{"formula": "Ta2V4N3P3", "sg": "C2/c", "xc": "ML-r²SCAN", "ε1 at 633 nm": 0.3}
{"formula": "In2TiS6", "sg": "C2/m", "xc": "ML-r2SCAN+rVV10", "speed of sound (longitudinal) [km/s]": 3.94}